ML-r2SCAN predicts that ZrTaFe2Ru4 (space group R3, #146) has a speed of sound (transverse waves) of 2.95 km/s. ML-r2SCAN predicts that Ru4Mg3 (space group I4/mmm, #139) has a speed of sound (transverse waves) of 3.30 km/s.